Estimates, from a fitted model

For each compound: ML-estimated band gap [electronvolts]; ML-estimated volume modulus [gigapascals]; ML-estimated ΔH_f [eV/at.]; ML-estimated thermal conductivity [W/(m K)]
GdMgV$_{3}$O$_{10}$: 2.92 90 -2.79 3.1
GdSe2Tl: 1.61 41 -1.51 1.0
triclinic CdGa$_{2}$GeS$_{6}$ (P1, no. 1): 3.15 43 -0.80 1.5
PAu: 1.07 62 -0.08 4.8
KEuSb2PtO6: 1.62 76 -1.88 2.5
CaCe$_{2}$S$_{2}$F$_{4}$: 2.42 90 -3.64 2.0
orthorhombic BaCaSeO (Cmcm, no. 63): 3.57 54 -2.69 2.4
monoclinic Sr$_{7}$PrO$_{12}$ (C2/m, no. 12): 3.72 90 -2.75 1.5
CeLi2P2S7: 2.35 32 -1.17 1.3
Pr$_{0.3}$Gd$_{1.7}$Te$_{3}$: 0.69 54 -1.60 0.79
AgScAsSe$_{4}$: 1.20 45 -0.76 0.77
TiTeSe$_{2}$O$_{9}$: 3.42 38 -1.49 1.7
LuLaS$_{3}$: 2.27 77 -2.39 1.4
Sn0.14Cd0.86I2: 2.82 17 -0.64 0.47
KFe0.15Bi2.85S5: 0.92 30 -0.56 0.69
Tl0.95In0.9Sn0.05Se2: 1.50 24 -0.56 0.48
ordered Te$_{0.5}$S$_{0.5}$Pb: 0.34 46 -0.42 1.3
Ag$_{3}$Sm(AsSe$_{4}$)$_{2}$: 1.28 37 -0.48 0.37
Sr3In2As4: 0.81 46 -0.94 1.5
Mg$_{3}$CrN$_{4}$: 2.03 120 -0.84 12
SrMn$_{0.94}$Ca$_{0.06}$IrO$_{6}$: 0.51 90 -1.73 4.5
Mn$_{0.03}$TePb$_{0.97}$: 0.34 41 -0.36 1.9
La$_{2.85}$Y$_{0.15}$Ag$_{0.82}$SnS$_{7}$: 2.38 59 -1.76 0.9
LaSbSe$_{1.84}$Te$_{0.16}$O: 0.84 52 -1.77 1.1